Estimates from a network trained on simulations for possibly hypothetical materials (not simulated directly):

When Ge26Se54Te20 glass is calculated with ML-r2SCAN+rVV10 (remark: a learned potential made the glass), the Young modulus is 15.4 GPa. When Ta2O5-WO3-ZrO2-HfO2 glass (30.9 mol% ZrO2, 23.5 mol% Ta2O5 and 11.1 mol% HfO2, balance WO3) is calculated with ML-r2SCAN+rVV10 (remark: a learned potential made the glass), the Young modulus is 74 GPa.